Estimates, from a fitted model

# ML-estimated direct band gap [eV]; ML-estimated Debye temperature [K]; ML-estimated bulk modulus B [gigapascals]
TbMnO₂.₉S₀.₁: 2.67, 430, 157
Cd4 Os1 S2 Se4: 1.50, 180, 52
(CH₃NH₃)₃Bi₂Cl₉: 3.91, 210, 14.3
(CH₃NH₃)₃Bi₂Br₉: 3.11, 170, 13.4
Eu3 Ni1 S16 Sb6 W1: 1.22, 220, 38.0
NbAg3Se4: 2.43, 160, 23.1
ErSeCl: 3.75, 200, 31.2
Ba1 Ca3 O6 Si1: 5.81, 460, 95
Ge1 Pb2 Se3: 0.67, 170, 46.6
N3 Ni1 Si3: 2.19, 780, 178
Ag3 Bi6 Br31 P2: 2.37, 110, 13.9
SiHoCNH₃Br₃: 4.38, 180, 15.6
KNdP4S12: 3.12, 220, 21.0
Sm2HgSe2O2: 2.07, 220, 79
Y₀.₉La₀.₁VO₃: 1.75, 530, 177
MnTe0.95Se0.05: 1.65, 190, 38.5